compound  symmetry  theory  Drude plasma energy ħΩ_p [eV]
MgZn₂Cd₆Hg₃O₁₂  Pc  ML-DFT-r2SCAN  0.77